Mg3Al2Se6 (#38) by ML-r2SCAN+rVV10 -> universal anisotropy index A^U 0.94
Hf4NiAuP2 (#6) by ML-r2SCAN meta-GGA -> universal anisotropy index A^U 0.44